# Values estimated by a neural network for possibly hypothetical materials

According to ML-r2SCAN, Sm2Sc2Si3C3N12 (P-1) has a static εr of 14.0.
According to an ML model of the study of adsorption in HSE06 (starting from r2SCAN's structures), the (130) surface of Al8TeAs7 (Cmmm) has a DFT-HSE06 adsorption energy of atomic sulfur of -0.88 eV.
According to ML-r2SCAN+rVV10 with HSE06 band edges, Pbcn BiVO4(010) on Pca21 HfO2(100), fit 2 has a valence-band edge of BiVO₄ above that of HfO₂ of 0.27 eV.
According to ML-r2SCAN, a neutral Ni vacancy in NiSO4 (Cmcm) (Ni-rich) has a formation energy of 5.35 eV.
At the ML-r2SCAN level, non-crystalline Mo₅₈W₃₂In₁₀ (remark: a learned potential made the glass; the modulus is about 15% above a fully relaxed glass's) shows an elastic modulus of 163 GPa.
At the ML-r2SCAN level, Sn in the Ag matrix (T = 750 K) shows a Gibbs energy of GB segregation of -0.13 eV.
At the ML-r2SCAN level, Ta₂CuBaO₇ (#14) (remark: without LO-TO splitting) shows a maximum zone-center phonon frequency (no LO-TO splitting) of 881 1/cm.
According to ML-r2SCAN with HSE06 band edges, the ScSi/ZnO (10-10) metal-semiconductor junction (remark: this method failed a lab check) has a ΦBn of -0.28 eV.